Calculated results with some random noise added

compound  case  theory  remark  result
polar orthorhombic HfO2  nearest-neighbor pair of substitutional Sr on the Hf sublattice and a Sc atom occupying a Hf site  approximate HSE06  -  binding energy (positive if they attract) (between neutral defects) 0.52 eV
wurtzite GaN  C at a site normally held by Ga with As on the N sublattice as its nearest neighbour  approximate HSE06  As_N–C_Ga(+1) can rearrange into a lower defect; As_N–C_Ga can rearrange into a lower defect  neutral-state association energy 1.57 eV